Estimates, from a fitted model

For each compound: ML-estimated band gap energy [eV]; ML-estimated polycrystalline bulk modulus [gigapascals]; ML-estimated highest Γ-point phonon frequency [cm-1]; ML-estimated melting point [kelvin]
In5C3N 0.9 100 848 1065
In0.85Ga0.15As 0.50 61 241 1165
Rb3Bi0.25Sn0.75 0.63 10 125 755
LuMoO4Cl0.99I0.01 3.4 64 905 1573
Zr0.02Ti0.98O2 3.2 210 826 2045
ZrSe1.97S0.03 1.1 36 266 1607
RbBPb2Br2O3 3.9 22 1217 905
cubic Cs1.8Rb0.2InAgBr6 (Fm-3m, No. 225) 2.4 25 197 793
NdAlF6 10.6 66 656 1281
NdGdO3 5.3 140 592 2445
trigonal Zr0.02Ge0.98O2 (P3121, No. 152) 5.3 44 961 1392
Ga0.77In0.23P 2.2 80 374 1462
KCeS3 2.2 39 389 1259
Na2ZnGeS3.94Se0.06 3.1 35 426 1065
monoclinic Sm0.05Bi1.95Se3 (Cc, No. 9) 0.47 39 180 1014
K0.2Cs0.8I 5.8 12 82.8 854